{"compound": "Hf3FeIr2", "space_group": "Cmmm", "system": "(221) surface", "method": "ML-RPBE", "ΔE_H (RPBE) [eV]": -0.73}
{"compound": "V-Pd-Sn compound V6PdSn", "space_group": "Pm-3", "system": "(211)-oriented surface", "method": "ML-r²SCAN", "meta-GGA (r2SCAN) adsorption energy for *O [eV]": -3.01}